Surrogate-model predictions

We ran surrogate r²SCAN+rVV10 on a TiTc(100) [Pm3̄m]/CaCrO₄(110) [I4₁/amd] stack (remark: this method failed a lab check: work of separation) and found that its work of separation is 2.31 J/m2.
When a Fe₂B(211) [I4/mcm]/YSi₂(101̄1) [P6/mmm] stack is calculated with surrogate r²SCAN+rVV10, the work of separation is 2.73 J/m2.
We ran surrogate r²SCAN+rVV10 on a PtTe(0001) [R3̄m]/Na(111) [Im3̄m] stack and found that its work of separation is 0.94 J/m2.
We ran surrogate r²SCAN+rVV10 on an AlB₂(0001) [P6/mmm]/K₂Pt(111) [Fm3̄m] stack (remark: this method failed a lab check: work of separation) and found that its work of separation is 0.8 J/m2.
When a BaMoO₃(100) [Pm3̄m]/Co₂MnSn(100) [Fm3̄m] stack is calculated with surrogate r²SCAN+rVV10, the work of separation is 3.83 J/m2.
We ran surrogate r²SCAN+rVV10 on a Co₂MnSn(100) [Fm3̄m]/FeGa₃(101) [P4₂/mnm] stack (remark: this method failed a lab check: work of separation) and found that its work of separation is 3.6 J/m2.
We ran surrogate r²SCAN+rVV10 on I41/amd Sn(110) on Pm-3m LaCd(111) and found that its work of separation is 2.46 J/m2.
When I41/amd Sn(100) on Pnnm Bi2O2S(011) is calculated with surrogate r²SCAN+rVV10 (remark: this method failed a lab check: work of separation), the work of separation is 0.56 J/m2.